Estimated by a model fitted to DFT

Q: What does surrogate r²SCAN+rVV10 give for tetragonal ZrO2 (101) covered by zircon-type GdVO4 (100)?
A: The work of separation is 1.42 J/m².

Q: What does surrogate r²SCAN+rVV10 give for orthorhombic Y3TaO7 (110) covered by cubic CoSi2 (111) (remark: this method failed a lab check: work of separation)?
A: The work of separation is 2.14 J/m².

Task: estimate the surrogate r²SCAN+rVV10 result for hexagonal TaS2 (0001) covered by cubic ScPt3 (111).
Answer: work of separation 2.15 J/m²

Q: What does surrogate r²SCAN+rVV10 give for cubic MnS (100) covered by hexagonal NiAs (10-10) (remark: this method failed a lab check: work of separation)?
A: The work of separation is 0.69 J/m².

Q: What does surrogate r²SCAN+rVV10 give for chalcopyrite CaGeN2 (110) covered by fergusonite GdNbO4 (010)?
A: The work of separation is 1.34 J/m².

Task: estimate the surrogate r²SCAN+rVV10 result for Immm Ti3B4(001) on Fm-3m SnTe(110) (remark: this method failed a lab check: work of separation).
Answer: work of separation 1.84 J/m²

Task: estimate the surrogate r²SCAN+rVV10 result for R-3 Ba2BiSbO6(10-14) on F-43m ScPtSb(110).
Answer: work of separation 1.89 J/m²

Task: estimate the surrogate r²SCAN+rVV10 result for tetragonal ZnCN2 (110) covered by tetragonal HfO2 (001).
Answer: work of separation 0.72 J/m²

Task: estimate the surrogate r²SCAN+rVV10 result for Fd-3m ZrW2(110) on Pnnm CaBr2(110) (remark: this method failed a lab check: work of separation).
Answer: work of separation 0.87 J/m²

Q: What does surrogate r²SCAN+rVV10 give for I-43d Bi4Si3O12(110) on Ama2 Sr2SnS4(100)?
A: The work of separation is 0.66 J/m².

Q: What does surrogate r²SCAN+rVV10 give for the Sr-terminated SrVO3 (001) (cubic perovskite type)/Ru (0001) interface (remark: this method has passed no lab check, and failed one on pairs that react)?
A: The work of separation is 1.27 J/m².

Task: estimate the surrogate r²SCAN+rVV10 result for orthorhombic MoO3 (100) covered by tetragonal MnPd (101) (remark: this method failed a lab check: work of separation).
Answer: work of separation 1.82 J/m²

Task: estimate the surrogate r²SCAN+rVV10 result for cubic CdS (110) covered by tetragonal NbAs (001) (remark: this method failed a lab check: work of separation).
Answer: work of separation 2.32 J/m²

Q: What does surrogate r²SCAN+rVV10 give for the Al2O3 (01−12) (corundum structure)/CuZn (110) interface (remark: this method failed a lab check: a work of adhesion's change between two substrates)?
A: The work of separation is 0.97 J/m².

Q: What does surrogate r²SCAN+rVV10 give for hexagonal VB2 (10-11) covered by fcc Th (111)?
A: The work of separation is 3.21 J/m².

Task: estimate the surrogate r²SCAN+rVV10 result for P-3m1 La2O3(0001) on P-31m CaSb2O6(10-11).
Answer: work of separation 1.61 J/m²

Task: estimate the surrogate r²SCAN+rVV10 result for rutile RuO2 (101) covered by cubic Cu3Au (111).
Answer: work of separation 1.81 J/m²

Task: estimate the surrogate r²SCAN+rVV10 result for Fm-3m Pt(100) on I4/mmm In(101).
Answer: work of separation 3.91 J/m²

Q: What does surrogate r²SCAN+rVV10 give for cubic CaSe (100) covered by tetragonal CsN3 (100)?
A: The work of separation is 0.51 J/m².

Q: What does surrogate r²SCAN+rVV10 give for Pm-3m NbO(100) on Fm-3m CaSe(100) (remark: this method failed a lab check: work of separation)?
A: The work of separation is 1.36 J/m².

Task: estimate the surrogate r²SCAN+rVV10 result for orthorhombic AlTaO4 (001) covered by α-Ga (001) (remark: this method failed a lab check: work of separation).
Answer: work of separation 0.46 J/m²

Q: What does surrogate r²SCAN+rVV10 give for hexagonal Ru (0001) covered by L12 NbRh3 (110)?
A: The work of separation is 4.56 J/m².

Task: estimate the surrogate r²SCAN+rVV10 result for orthorhombic Ag2BaSnS4 (100) covered by cubic SrF2 (111).
Answer: work of separation 0.42 J/m²

Q: What does surrogate r²SCAN+rVV10 give for fcc Ni (110) covered by orthorhombic Cr3C2 (101)?
A: The work of separation is 4.09 J/m².

Task: estimate the surrogate r²SCAN+rVV10 result for P63/mmc Tc(10-10) on F-43m YNiSb(100) (remark: this method failed a lab check: work of separation).
Answer: work of separation 2.79 J/m²

Q: What does surrogate r²SCAN+rVV10 give for cubic Ir (110) covered by hexagonal V2AlC (0001)?
A: The work of separation is 6.21 J/m².

Task: estimate the surrogate r²SCAN+rVV10 result for Bi(0001) on ZnF2(100) (rutile structure) (remark: this method has passed no lab check, and failed one on pairs that react).
Answer: work of separation 0.28 J/m²

Task: estimate the surrogate r²SCAN+rVV10 result for CoAl(110) on YAlO3(001) (orthorhombic perovskite structure) (remark: this method failed a lab check: a work of adhesion's change between two substrates).
Answer: work of separation 1.51 J/m²

Task: estimate the surrogate r²SCAN+rVV10 result for orthorhombic FeB (210) covered by cubic Fe3O4 (100).
Answer: work of separation 1.91 J/m²

Task: estimate the surrogate r²SCAN+rVV10 result for β-Ag2MoO4 (111) covered by MAX-phase Zr2InN (0001) (remark: this method failed a lab check: work of separation).
Answer: work of separation 2.83 J/m²

Task: estimate the surrogate r²SCAN+rVV10 result for cubic HfRu (110) covered by fcc Ag (110).
Answer: work of separation 2.95 J/m²

Task: estimate the surrogate r²SCAN+rVV10 result for Fm-3m TaN(100) on Pm-3m Rb3AuO(110) (remark: this method failed a lab check: work of separation).
Answer: work of separation 0.36 J/m²